amorphous ZrO<sub>2</sub> with a MgRu metal gate; ML-r2SCAN (remark: a learned potential made the glass); unrelaxed work of separation 2.3 J/m^2
CaWO<sub>4</sub>(112)–La(111) interface; ML-r2SCAN+rVV10 (remark: this method failed a lab check); interfacial work of separation 1.5 J/m^2
non-crystalline Te<sub>0.67</sub>Si<sub>0.2</sub>Ge<sub>0.13</sub>; ML-r2SCAN+rVV10 (remark: a learned potential made the glass); mass density (ρ) 4.8 g/cc
amorphous Y54Al29Se17 oxide; ML-r2SCAN (remark: a learned potential made the glass); energy of formation -3.2 eV atom⁻¹